# Machine-learning estimates for known or invented materials (not simulated directly)

| formula | symmetry | system | method | remark | result |
|---|---|---|---|---|---|
| amorphous S48Si27Ta19Al6 oxide | - | - | ML-r²SCAN+rVV10 | a learned potential made the glass | formation energy -2.41 eV/atom |
| Os(0001) on SiO2(100) (rutile structure) | - | - | ML-r²SCAN+rVV10 with HSE06 band edges | - | electron barrier 3.04 eV |
| α-Ga(111)/hexagonal lead iodide (0001) [4H polytype] stack | - | - | ML-r²SCAN+rVV10 | this method failed a lab check | work of separation 0.30 J/m² |
| K7CsS4 | #1 | - | ML-r²SCAN+rVV10 | without LO-TO splitting | highest zone-center phonon 225 cm-1 |
| LaTiSi | I4/mmm | La and Ti on each other's sites, charge: 0 | ML-DFT-r2SCAN | - | energy to exchange two nearby atoms 2.36 eV |
| Ta2NbN3 | P-62m | (11-20) surface | ML-r²SCAN+rVV10 | - | surface energy 3.35 J/m2 |
| MoLaSbO6 | #11 | - | ML-DFT-r2SCAN | - | hole mass 4.7 m_e |
| bismuth(0001) on a scheelite-structured barium tungstate (101) substrate | - | - | ML-r²SCAN+rVV10 | this method failed a lab check | work of separation 0.24 J/m² |
| diamond(100)–TiCr2 interface | - | - | ML-DFT-r2SCAN | - | interface energy 3.10 J/m² |
| Cu(111) on HfC(001) (rock salt structure) | - | - | ML-r²SCAN+rVV10 | this method failed a lab check | work of separation 2.50 J/m² |
| Bi3SbO7(310) | #20 | from the bulk band edges | ML-DFT-r2SCAN | - | ionization potential 5.58 eV |
| non-crystalline SiAlBOxNy (Si:Al:B = 72:19:9, O:N = 65:35) | - | - | ML-r²SCAN+rVV10 | a learned potential made the glass | Young's modulus 129 GPa |
| interface of AlAs1−xSbx (x = 0.375) with Al0.375Ga0.625As0.75Sb0.25 (substrate: GaAs(110)) | - | - | ML-HSE06 + SOC | this method failed a lab check | electron barrier from the first layer into the second 0.36 eV |
| Mg14CuCaO16 | #123 | Cu-site Zn | ML-DFT-HSE06 | further charges may be stable | transition level above valence band (0/-1) 2.49 eV |
| GaAs0.875Sb0.125/Zn0.3125Mg0.6875S on GaAs(001) | - | - | ML-HSE06 + SOC | this method failed a lab check | electron barrier from the first layer into the second 0.42 eV |
| Ca4P2O9 | #166 | P on the Ca site, under the most favorable growth conditions for the defect | ML-r²SCAN with HSE06 band edges | further charges may be stable | formation energy with Fermi level in mid gap 2.45 eV |
| SnAg3In2YS8 | #5 | - | ML-DFT-r2SCAN | - | bulk modulus 55 GPa |
| Mg3Na2Br8 | #166 | - | ML-DFT-r2SCAN | - | static dielectric constant 6.29 |
| a-Cu19Hf12Mo69 | - | - | ML-DFT-r2SCAN | a learned potential made the glass | density 10.50 g/cm³ |
| CuPd(110) on a wurtzite-structured aluminum nitride (10−10) substrate | - | - | ML-r²SCAN+rVV10 | this method failed a lab check | work of separation 2.43 J/m² |
| MgFe17Zn8 | I4/mmm | - | ML-DFT-r2SCAN | - | plasma frequency 4.65 eV |
| CdGd2Si2 | #127 | - | ML-r²SCAN+rVV10 | - | bulk modulus 83 GPa |
| K3Ge6BH13N5 | #36 | - | ML-r²SCAN+rVV10 | - | formation energy -0.33 eV/atom |
| crystalline NbTiC2 on amorphous HfSiO4 with 2 O/nm² between them | - | - | ML-DFT-r2SCAN | a learned potential made the glass; this method failed a lab check | effective work function 5.71 eV |